Compound, Method, Remark, Work of interfacial separation [J m⁻²]
hexagonal NiSb(0001) on tetragonal K₂HgO₂(001), ML-r2SCAN+rVV10, this method failed a lab check, 0.8
Fm-3m Ir(100) on Pnma SrNbO3(010), ML-r2SCAN+rVV10, this method failed a lab check, 3.7
Fm-3m SrF2(111) on 4H SiC(10-10), ML-r2SCAN+rVV10, this method failed a lab check, 1.1
tetragonal Sm₂O₂Te(101) on trigonal Ta₂C(10-10), ML-r2SCAN+rVV10, this method failed a lab check, 2.2
rhombohedral RbNdSe₂(10-14) on hexagonal Sc₅Ge₃(10-10), ML-r2SCAN+rVV10, this method failed a lab check, 1.3
"rhombohedral Y₂C(0001) on hexagonal Ru(0001), coincidence cell 2", ML-r2SCAN+rVV10, this method failed a lab check, 3.6
cubic Laves phase HfMo₂(100) on cubic TiC(100), ML-r2SCAN+rVV10, this method failed a lab check, 3.9
cubic SrCl₂(110) on wurtz-stannite Cu₂CdSiSe₄(010), ML-r2SCAN+rVV10, this method failed a lab check, 0.3